Surrogate-model predictions

With ML-r²SCAN+rVV10, we obtain for the perovskite CaSnO3 (010)/cubic BaO (100) interface a W_sep of 2.6 J m-2.
Calculations on the hexagonal WSe2 (0001)/monoclinic SrBi2O4 (100) interface with ML-r²SCAN+rVV10 yield a W_sep of 0.29 J m-2.
With ML-r²SCAN+rVV10, we obtain for Fm-3m Au(111) on I-42d ZnSnSb2(110) (remark: this method failed a lab check: work of separation) a W_sep of 1.45 J m-2.
Calculations on the orthorhombic Bi2O2S (110)/ε-GaSe (0001) interface with ML-r²SCAN+rVV10 yield a W_sep of 0.26 J m-2.
With ML-r²SCAN+rVV10, we obtain for the rutile RuO2 (100)/MoSi2-type OsAl2 (101) interface (remark: this method failed a lab check: work of separation) a W_sep of 4.47 J m-2.
With ML-r²SCAN+rVV10, we obtain for the hexagonal Dy (0001)/monoclinic TaSb2 (20-1) interface a W_sep of 2.52 J m-2.
With ML-r²SCAN+rVV10, we obtain for Im-3m W(100) on I4/mmm SrGa4(103) a W_sep of 3.34 J m-2.
Calculations on the rhombohedral Al4C3 (0001)/orthorhombic SrZnO2 (100) interface with ML-r²SCAN+rVV10 yield a W_sep of 1.11 J m-2.
With ML-r²SCAN+rVV10, we obtain for the cubic Mo3Ge (100)/fcc Pb (100) interface a W_sep of 2.34 J m-2.
Calculations on the cubic PtSn2 (111)/cubic ZnS (111)B interface with ML-r²SCAN+rVV10 (remark: this method failed a lab check: work of separation) yield a W_sep of 0.92 J m-2.
Calculations on Pnma SrSnO3(001) on P4/nmm LaCuOSe(102) with ML-r²SCAN+rVV10 yield a W_sep of 1.21 J m-2.
With ML-r²SCAN+rVV10, we obtain for the rhombohedral SbI3 (0001)/A-type Nd2O3 (0001) interface a W_sep of 0.31 J m-2.
Calculations on R-3m PtCoO2(0001) on Fm-3m Cs2GeF6(111) with ML-r²SCAN+rVV10 (remark: this method failed a lab check: work of separation) yield a W_sep of 0.41 J m-2.
Calculations on the hexagonal PbI2 (0001) [4H polytype]/cubic Si (111) interface with ML-r²SCAN+rVV10 yield a W_sep of 0.47 J m-2.
With ML-r²SCAN+rVV10, we obtain for the hexagonal Sr (0001)/rhombohedral SbI3 (0001) interface (remark: this method failed a lab check: work of separation) a W_sep of 1.68 J m-2.
With ML-r²SCAN+rVV10, we obtain for the hexagonal Zn (0001)/tetragonal YSi2 (103) interface a W_sep of 1.17 J m-2.
Calculations on P-6m2 LiPd(10-11) on R-3c Al2O3(0001) with ML-r²SCAN+rVV10 (remark: this method failed a lab check: work of separation) yield a W_sep of 2.05 J m-2.
Calculations on the tetragonal Ti3Ge (110)/cubic TmAu (111) interface with ML-r²SCAN+rVV10 yield a W_sep of 2.55 J m-2.
With ML-r²SCAN+rVV10, we obtain for Pm-3m Fe4N(100) on I41/a CaWO4(101) (remark: this method failed a lab check: work of separation) a W_sep of 0.73 J m-2.
Calculations on Pm-3m LuMg(100) on P63/mmc Pm(0001) with ML-r²SCAN+rVV10 yield a W_sep of 2.1 J m-2.
With ML-r²SCAN+rVV10, we obtain for Pm-3m KMgH3(110) on Pm-3m KMgF3(110) a W_sep of 1.67 J m-2.
Calculations on the cubic CoGa (110)/cubic Co2MnSi (211) interface with ML-r²SCAN+rVV10 yield a W_sep of 3.67 J m-2.
Calculations on Ni (111) in contact with C40-type VSi2 (0001) with ML-r²SCAN+rVV10 (remark: this method has passed no lab check, and failed one on pairs that react) yield a W_sep of 4.71 J m-2.
With ML-r²SCAN+rVV10, we obtain for the rutile IrO2 (101)/hexagonal Cd (10-10) interface a W_sep of 1.91 J m-2.
Calculations on the orthorhombic CuTe (001)/orthorhombic SrCO3 (101) interface with ML-r²SCAN+rVV10 (remark: this method failed a lab check: work of separation) yield a W_sep of 0.22 J m-2.
Calculations on the rock-salt LiH (100)/hexagonal MnTe (10-10) interface with ML-r²SCAN+rVV10 yield a W_sep of 0.31 J m-2.
Calculations on Pm-3m NdCd(110) on F-43m GaP(110) with ML-r²SCAN+rVV10 (remark: this method failed a lab check: work of separation) yield a W_sep of 2.04 J m-2.
Calculations on the monoclinic NbTe2 (10-1)/pyrochlore La2Sn2O7 (100) interface with ML-r²SCAN+rVV10 (remark: this method failed a lab check: work of separation) yield a W_sep of 0.69 J m-2.
With ML-r²SCAN+rVV10, we obtain for Sr (001) in contact with Li-terminated γ-LiAlO2-type LiAlO2 (101) (remark: this method failed a lab check: a work of adhesion's change between two substrates) a W_sep of 0.71 J m-2.
With ML-r²SCAN+rVV10, we obtain for the hexagonal BaAg5 (10-10)/xenotime TbPO4 (100) interface (remark: this method failed a lab check: work of separation) a W_sep of 1.02 J m-2.
Calculations on CuZn(110) on BaSO4(100) (baryte structure) with ML-r²SCAN+rVV10 (remark: this method failed a lab check: a work of adhesion's change between two substrates) yield a W_sep of 0.51 J m-2.
Calculations on the NiAs-type RhTe (10-10)/cubic Rb2Se (110) interface with ML-r²SCAN+rVV10 (remark: this method failed a lab check: work of separation) yield a W_sep of 0.55 J m-2.